Surrogate-model predictions for possibly hypothetical materials (not first-principles results):

According to ML-DFT-r2SCAN, ScHfW4 in F-43m has a room-temperature resistivity of 16 μΩ cm.

At the ML-DFT-r2SCAN level, Ta₃ZrC₄ in P3 shows a room-temperature resistivity of 40 μΩ cm.

According to ML-DFT-r2SCAN, Zr₂ZnW in P4/mmm has a room-temperature resistivity of 32 μΩ cm.

According to ML-DFT-PBEsol, Ir₇Se₂ in P2₁/c has a room-temperature resistivity of 59 μΩ cm.

At the ML-DFT-r2SCAN level, LaPd2Zn3 in P6/mmm shows a room-temperature resistivity of 26 μΩ cm.

At the ML-DFT-r2SCAN level, Bi₂VHf in P2₁/m shows a room-temperature resistivity of 49 μΩ cm.

According to ML-DFT-r2SCAN, CaLaGa12Se4 in I-43m has a room-temperature resistivity of 80 μΩ cm.

At the ML-PBEsol with spin–orbit coupling level, MoCdTe₂ in R3̄c shows a room-temperature resistivity of 109 μΩ cm.

At the ML-DFT-r2SCAN level, Pt₂Tc₉Cu₉Cr₆ in Pm shows a room-temperature resistivity of 53 μΩ cm.

At the ML-DFT-r2SCAN level, MnCu₄Te₄ in I4̄2m shows a room-temperature resistivity of 42 μΩ cm.

At the ML-DFT-r2SCAN level, Ni2Be2Si in P3m1 shows a room-temperature resistivity of 10 μΩ cm.

At the ML-DFT-r2SCAN level, Ir₂CoNb in Cmcm shows a room-temperature resistivity of 23 μΩ cm.

At the ML-DFT-r2SCAN level, Cu₄SrSi₈ in I4/mmm shows a room-temperature resistivity of 21 μΩ cm.

According to ML-DFT-r2SCAN, MoUB₂ in Pnma has a room-temperature resistivity of 67 μΩ cm.

According to ML-DFT-r2SCAN, Mn₆RbGe₂ in P4/mmm has a room-temperature resistivity of 71 μΩ cm.

According to ML-DFT-PBEsol, Mg4HfIn7 in R3 has a room-temperature resistivity of 24 μΩ cm.

At the ML-DFT-r2SCAN level, ZnIr₃Sc₄ in I4/mmm shows a room-temperature resistivity of 13 μΩ cm.

At the ML-DFT-r2SCAN level, LaMn₂N₂ in P3̄m1 shows a room-temperature resistivity of 71 μΩ cm.

According to ML-DFT-r2SCAN, Dy5Ti7CdNi6 in P4/mbm has a room-temperature resistivity of 147 μΩ cm.

According to ML-DFT-r2SCAN, TiAlN in P6₃/mmc has a room-temperature resistivity of 30 μΩ cm.

At the ML-DFT-r2SCAN level, BiAl₃Pd₁₂ in P4/mmm shows a room-temperature resistivity of 36 μΩ cm.

According to ML-DFT-r2SCAN, ScLa3O in Pnnm has a room-temperature resistivity of 107 μΩ cm.

At the ML-DFT-r2SCAN level, Nb₂GeC in P6₃/mmc shows a room-temperature resistivity of 23 μΩ cm.

According to ML-DFT-r2SCAN, Co₆Al₉MnMg₆ in Pnnm has a room-temperature resistivity of 40 μΩ cm.

According to ML-DFT-PBEsol, Co₂O₅P in I4₁/amd has a room-temperature resistivity of 70 μΩ cm.

According to ML-DFT-r2SCAN, Hf3Mg4Zr3Be4Si5Ge5 in C2 has a room-temperature resistivity of 32 μΩ cm.

According to ML-DFT-r2SCAN, Cr₉YbLaS₁₅ in Cmcm has a room-temperature resistivity of 222 μΩ cm.

According to ML-DFT-r2SCAN, InZnTiZr in P4mm has a room-temperature resistivity of 32 μΩ cm.

According to ML-DFT-PBEsol, Co₈Ge in I4/mmm has a room-temperature resistivity of 8 μΩ cm.

At the ML-DFT-r2SCAN level, Au₁₅Rh₄Zn₅Mg₈ in P3̄m1 shows a room-temperature resistivity of 13 μΩ cm.

According to ML-DFT-r2SCAN, Ru₃Nb in Pm3̄m has a room-temperature resistivity of 13 μΩ cm.

At the ML-PBEsol with spin–orbit coupling level, LiYbS2 in R-3m shows a room-temperature resistivity of 56 μΩ cm.